glassy Ge–Si–As (37 at.% Ge, 20 at.% Si and 43 at.% As)
functional: ML-r2SCAN+rVV10
remark: a learned potential made the glass
material density: 4.66 g/cm3

glassy B–P–C (24 at.% B, 23 at.% P and 53 at.% C)
functional: ML-r2SCAN
remark: a learned potential made the glass
material density: 4.43 g/cm3

glassy SiAlBaON (28.9 at.% Si, 5.5 at.% Al, 5.1 at.% Ba, 38.7 at.% O and 21.7 at.% N)
functional: ML-r2SCAN+rVV10
remark: a learned potential made the glass
material density: 3.18 g/cm3

glassy Ge–Te–Se (6 at.% Ge, 92 at.% Te and 2 at.% Se)
functional: ML-r2SCAN+rVV10
remark: a learned potential made the glass
material density: 5.65 g/cm3

amorphous Ba47Hf46Ge7 oxide
functional: ML-r2SCAN+rVV10
remark: a learned potential made the glass
material density: 6.77 g/cm3

melt-quenched amorphous Fe–Si–B (69 at.% Fe, 12 at.% Si and 19 at.% B)
functional: ML-r2SCAN
remark: a learned potential made the glass
material density: 6.93 g/cm3

glassy As–Te–Se (31 at.% As, 5 at.% Te and 64 at.% Se)
functional: ML-r2SCAN+rVV10
remark: a learned potential made the glass
material density: 4.47 g/cm3

amorphous W75Au25 oxide
functional: ML-r2SCAN+rVV10
remark: a learned potential made the glass
material density: 6.33 g/cm3

glassy aluminum zirconium bismuth oxide (Zr/(Al+Zr+Bi) = 0.22, Bi/(Al+Zr+Bi) = 0.04)
functional: ML-r2SCAN+rVV10
remark: a learned potential made the glass
material density: 4.09 g/cm3

melt-quenched amorphous Ta–As (79 at.% Ta and 21 at.% As)
functional: ML-r2SCAN+rVV10
remark: a learned potential made the glass
material density: 14.60 g/cm3

amorphous Al48Zn21Co19B12 oxide
functional: ML-r2SCAN+rVV10
remark: a learned potential made the glass
material density: 3.81 g/cm3

amorphous Bi49Te21S30
functional: ML-r2SCAN+rVV10
remark: a learned potential made the glass
material density: 6.49 g/cm3

amorphous W59Mg21N20 oxide
functional: ML-r2SCAN+rVV10
remark: a learned potential made the glass
material density: 5.16 g/cm3

melt-quenched amorphous W–Cu–Zr (57 at.% W, 35 at.% Cu and 8 at.% Zr)
functional: ML-r2SCAN
remark: a learned potential made the glass
material density: 14.77 g/cm3

glassy Mo–Ge–Se (31 at.% Mo, 10 at.% Ge and 59 at.% Se)
functional: ML-r2SCAN+rVV10
remark: a learned potential made the glass
material density: 5.55 g/cm3

amorphous Mg98Cr2 oxide
functional: ML-r2SCAN+rVV10
remark: a learned potential made the glass
material density: 2.95 g/cm3

glassy zirconium barium oxide (Ba/(Zr+Ba) = 0.3)
functional: ML-r2SCAN+rVV10
remark: a learned potential made the glass
material density: 5.32 g/cm3

melt-quenched amorphous MoSiB (atomic ratio Mo:Si:B = 70:20:10)
functional: ML-r2SCAN
remark: a learned potential made the glass
material density: 8.54 g/cm3

glassy Ge–Se–S (56 at.% Ge, 25 at.% Se and 19 at.% S)
functional: ML-r2SCAN+rVV10
remark: a learned potential made the glass
material density: 4.44 g/cm3

glassy In–Ge–S (4 at.% In, 27 at.% Ge and 69 at.% S)
functional: ML-r2SCAN+rVV10
remark: a learned potential made the glass
material density: 2.73 g/cm3

glassy SiAlON (31.9 at.% Si, 5.2 at.% Al, 45.3 at.% O and 17.6 at.% N)
functional: ML-r2SCAN+rVV10
remark: a learned potential made the glass
material density: 2.59 g/cm3

glassy As–Te–S (6 at.% As, 62 at.% Te and 32 at.% S)
functional: ML-r2SCAN+rVV10
remark: a learned potential made the glass
material density: 4.83 g/cm3

glassy SiCaON (27.3 at.% Si, 12.8 at.% Ca, 44.9 at.% O and 15 at.% N)
functional: ML-r2SCAN+rVV10
remark: a learned potential made the glass
material density: 2.76 g/cm3

glassy boron lanthanum silicon oxide (La/(B+La+Si) = 0.32, Si/(B+La+Si) = 0.28)
functional: ML-r2SCAN+rVV10
remark: a learned potential made the glass
material density: 3.92 g/cm3

amorphous In57La31W12 oxide
functional: ML-r2SCAN+rVV10
remark: a learned potential made the glass
material density: 6.74 g/cm3

amorphous Al65Y22Hf13 oxide
functional: ML-r2SCAN+rVV10
remark: a learned potential made the glass
material density: 4.67 g/cm3

amorphous Zr58N19Y11Si12
functional: ML-r2SCAN
remark: a learned potential made the glass
material density: 5.90 g/cm3

melt-quenched amorphous Co–Hf–Pt–P (45 at.% Co, 25 at.% Hf, 22 at.% Pt and 8 at.% P)
functional: ML-r2SCAN
remark: a learned potential made the glass
material density: 13.18 g/cm3

melt-quenched amorphous Ni–Al–P (76 at.% Ni, 11 at.% Al and 13 at.% P)
functional: ML-r2SCAN
remark: a learned potential made the glass
material density: 7.79 g/cm3

glassy SrAlHfON (28.9 at.% Sr, 15 at.% Al, 4.3 at.% Hf, 35.2 at.% O and 16.6 at.% N)
functional: ML-r2SCAN+rVV10
remark: a learned potential made the glass
material density: 4.63 g/cm3

amorphous Al39Ti36La25 oxide
functional: ML-r2SCAN+rVV10
remark: a learned potential made the glass
material density: 4.41 g/cm3

glassy Al–C (47 at.% Al and 53 at.% C)
functional: ML-r2SCAN
remark: a learned potential made the glass
material density: 3.76 g/cm3